Learned estimates of DFT results (not first-principles results):

Compound; Symmetry; System; Method; Defect formation enthalpy ΔHf [eV]
hexagonal H₂Y; P6/mmm; neutral v_Y, Y-rich; ML-r²SCAN; 3.2